Re4Si7 in P-4c2, at 300 K
functional: ML-r²SCAN
lattice thermal conductivity κ$_{pure}$ of isotopically pure material: 7.7 W/m-K

ZnMgSe2 in P-4m2, temperature: 300
functional: ML-r²SCAN
directionally averaged lattice thermal conductivity κ$_{l}$ at 300 K for a monoisotopic composition (Peierls–Boltzmann equation, r2SCAN): 15.6 W/m-K

C$_{13}$H$_{16}$O$_{3}$ in P2$_{1}$, no. 4, for T = 300 K
functional: ML-r²SCAN
lattice thermal conductivity κ$_{pure}$ of isotopically pure material: 1.28 W/m-K

CN$_{2}$O$_{2}$Tb$_{2}$ in P-3m1, no. 164, for T = 300 K
functional: ML-r²SCAN
lattice thermal conductivity κ$_{pure}$ of isotopically pure material: 9.4 W/m-K

CaTiN3 in C2/m, at 300 K
functional: ML-r²SCAN
lattice thermal conductivity κ$_{pure}$ of isotopically pure material: 6.9 W/m-K

yttrium manganese aluminum sulfide YMnAlS$_{4}$ in Imma, no. 74, for T = 300 K
functional: ML-r²SCAN
lattice thermal conductivity κ$_{pure}$ of isotopically pure material: 3.8 W/m-K

S$_{5}$TeW$_{3}$ in Cm, no. 8, for T = 300 K
functional: ML-r2SCAN+rVV10
lattice thermal conductivity κ$_{pure}$ of isotopically pure material: 58 W/m-K

Mg2AlNiSbO7 in Pc, at 300 K
functional: ML-r²SCAN
lattice thermal conductivity κ$_{pure}$ of isotopically pure material: 12.4 W/m-K

titanium tin sulfide Ti$_{2}$SnS$_{6}$ in C2/m, no. 12, for T = 300 K
functional: ML-r2SCAN+rVV10
lattice thermal conductivity κ$_{pure}$ of isotopically pure material: 5.0 W/m-K

AuGeInTe$_{4}$ in I-4, no. 82, temperature: 300
functional: ML-r2SCAN+rVV10
directionally averaged lattice thermal conductivity κ$_{l}$ at 300 K for a monoisotopic composition (Peierls–Boltzmann equation, r2SCAN): 1.08 W/m-K

lanthanum aluminum zinc oxide LaAlZn$_{2}$O$_{5}$ in I2$_{1}$2$_{1}$2$_{1}$, no. 24
functional: ML-r²SCAN
directionally averaged lattice thermal conductivity κ$_{l}$ at 300 K for a monoisotopic composition (Peierls–Boltzmann equation, r2SCAN): 3.20 W/m-K

ZnGa2TiO6 in R3
functional: ML-r²SCAN
directionally averaged lattice thermal conductivity κ$_{l}$ at 300 K for a monoisotopic composition (Peierls–Boltzmann equation, r2SCAN): 5.4 W/m-K